Machine-learning estimates, not calculations

[estimated r2SCAN+rVV10] I-42d CuGaS2(101) with a Pnnm NiSb2(010) overlayer (remark: this method failed a lab check: work of separation): work of separation per unit area = 0.73 J/m2
[estimated r2SCAN+rVV10] Pm-3m Pd3Sn(100) with an I4/mcm CuAl2(101) overlayer: work of separation per unit area = 3.86 J/m2
[estimated r2SCAN+rVV10] Im-3m Mo(100) with a Fd-3m LaRh2(110) overlayer: work of separation per unit area = 4.32 J/m2
[estimated r2SCAN+rVV10] P-3m1 AgScSe2(10-10) with an I4/mmm Sr3Ti2O7(001) overlayer: work of separation per unit area = 0.44 J/m2
[estimated r2SCAN+rVV10] Fm-3m GeTe(100) with a Pnma SrNbO3(010) overlayer (remark: this method failed a lab check: work of separation): work of separation per unit area = 1.25 J/m2
[estimated r2SCAN+rVV10] Fm-3m HfB12(110) on Pm-3n Nb3Pt(110): work of separation per unit area = 5.97 J/m2
[estimated r2SCAN+rVV10] Cmcm Sr3Sn2O7(100) on F-43m GaAs(110): work of separation per unit area = 0.55 J/m2
[estimated r2SCAN+rVV10] Fm-3m LiI(110) with a Pm-3m RbCaF3(110) overlayer: work of separation per unit area = 0.89 J/m2
[estimated r2SCAN+rVV10] I41/amd LuVO4(100) with a P63/mmc NbSe2(0001) overlayer (remark: this method failed a lab check: work of separation): work of separation per unit area = 0.4 J/m2
[estimated r2SCAN+rVV10] Fm-3m NaCl(110) with a P63/mmc YSF(10-10) overlayer: work of separation per unit area = 0.55 J/m2
[estimated r2SCAN+rVV10] I4/mcm Mo5Si3(100) with a P-62m Pt2Ge(10-10) overlayer: work of separation per unit area = 4.39 J/m2
[estimated r2SCAN+rVV10] Imma NiFe2O4(100) [spinel (110)] with a F-43m AlAs(110) overlayer: work of separation per unit area = 1.98 J/m2
[estimated r2SCAN+rVV10] Fm-3m Rh2P(110) with a Pm-3m LaSn3(110) overlayer: work of separation per unit area = 2.44 J/m2
[estimated r2SCAN+rVV10] Immm Nb3B4(001) with a Cmcm Nb2B3(010) overlayer: work of separation per unit area = 6.77 J/m2
[estimated r2SCAN+rVV10] Pbcn Rh2S3(100) with an Im-3m Cs(100) overlayer (remark: this method failed a lab check: work of separation): work of separation per unit area = 1.42 J/m2
[estimated r2SCAN+rVV10] F-43m TiNiSn(110) with a P63/mmc Co(10-10) overlayer (remark: this method failed a lab check: work of separation): work of separation per unit area = 3.71 J/m2
[estimated r2SCAN+rVV10] F-43m SiGe(110) with an I41/amd YSi2(103) overlayer (remark: this method failed a lab check: work of separation): work of separation per unit area = 1.65 J/m2
[estimated r2SCAN+rVV10] Pm-3m LaPd3(100) on P6/mmm TaB2(10-11): work of separation per unit area = 3.25 J/m2
[estimated r2SCAN+rVV10] P-3m1 SrMg2N2(10-11) with a Cmcm YSi(111) overlayer (remark: this method failed a lab check: work of separation): work of separation per unit area = 0.98 J/m2
[estimated r2SCAN+rVV10] P-3m1 AgScSe2(10-10) with a Fm-3m CaF2(111) overlayer: work of separation per unit area = 0.69 J/m2
[estimated r2SCAN+rVV10] P6/mmm YSi2(10-10) with an I4/mmm WSi2(001) overlayer: work of separation per unit area = 2.3 J/m2
[estimated r2SCAN+rVV10] P-62m Pd2Si(11-21) with a Pm-3m Pd3Sn(111) overlayer: work of separation per unit area = 2.93 J/m2
[estimated r2SCAN+rVV10] Cmcm Zr3AlN(010) with a Cmcm CaTi2O4(010) overlayer: work of separation per unit area = 3.1 J/m2
[estimated r2SCAN+rVV10] TiN(001) on top of SrMoO4(001) (remark: this method failed a lab check: a work of adhesion's change between two substrates): interface separation energy = 0.85 J/m2
[estimated r2SCAN+rVV10] Pm-3m BaSnO3(110) with a R32 Ni3Se2(01-12) overlayer (remark: this method failed a lab check: work of separation): work of separation per unit area = 1.2 J/m2
[estimated r2SCAN+rVV10] P63/mmc LaSeF(0001) with a R-3m GaGeTe(0001) overlayer: work of separation per unit area = 0.41 J/m2
[estimated r2SCAN+rVV10] P6/mmm TiB2(0001) with a P63/mmc Sr(10-11) overlayer: work of separation per unit area = 2.77 J/m2
[estimated r2SCAN+rVV10] Fm-3m Rb2TeCl6(100) with a Pm-3m AuZn(100) overlayer (remark: this method failed a lab check: work of separation): work of separation per unit area = 0.32 J/m2
[estimated r2SCAN+rVV10] Immm Na2PtO2(001) with a Fm-3m TbN(100) overlayer: work of separation per unit area = 0.88 J/m2
[estimated r2SCAN+rVV10] R-3c FeBO3(10-11) on Pnma SrCaSn(100): work of separation per unit area = 2.09 J/m2
[estimated r2SCAN+rVV10] P4/nmm PrOCl(001) with an Im-3m Nb(100) overlayer (remark: this method failed a lab check: work of separation): work of separation per unit area = 0.78 J/m2
[estimated r2SCAN+rVV10] I4/m Ti5Se4(110) with a P4/mmm PdHg(110) overlayer: work of separation per unit area = 1.14 J/m2